Estimates for ideal, clean interfaces

Tc(0001) on top of Cu$_{6}$Sn$_{5}$(001) by surrogate r2SCAN+rVV10 → work of separation per unit area 3.07 J/m²
V$_{3}$B$_{2}$(100) on top of HoTl(100) by surrogate r2SCAN+rVV10 → work of separation per unit area 3.75 J/m²
PdSb$_{2}$(100) on top of LaCd(100) by surrogate r2SCAN+rVV10 → work of separation per unit area 2.24 J/m²
I4/mcm W2B(101) on P63/mmc Re(10-10) by surrogate r2SCAN+rVV10 → work of separation per unit area 6.21 J/m²
V(110) coating on MgF$_{2}$(100) (rutile structure) by surrogate r2SCAN+rVV10 (remark: this method failed a lab check: a work of adhesion's change between two substrates) → interface separation energy 0.81 J/m²
tetragonal YSi$_{2}$(001) on top of Ti$_{2}$O(01$\bar{1}$1) by surrogate r2SCAN+rVV10 → work of separation per unit area 2.72 J/m²
LiPb(10$\bar{1}$1) on top of InI(010) by surrogate r2SCAN+rVV10 (remark: this method failed a lab check: work of separation) → work of separation per unit area 0.51 J/m²
CuGaS$_{2}$(110) on top of Bi$_{2}$Te$_{3}$(0001) by surrogate r2SCAN+rVV10 → work of separation per unit area 0.28 J/m²
F-43m NiMnSb(111) on P63/mmc Os(10-10) by surrogate r2SCAN+rVV10 → work of separation per unit area 4.41 J/m²
NiS(02$\bar{2}$1) on top of HgCdTe$_{2}$(100) [zincblende (110)] by surrogate r2SCAN+rVV10 (remark: this method failed a lab check: work of separation) → work of separation per unit area 0.51 J/m²
LaPb$_{3}$(100) on top of LaVO$_{4}$(001) by surrogate r2SCAN+rVV10 (remark: this method failed a lab check: work of separation) → work of separation per unit area 1.21 J/m²
ScAs(100) on top of ScSb(100) by surrogate r2SCAN+rVV10 → work of separation per unit area 0.63 J/m²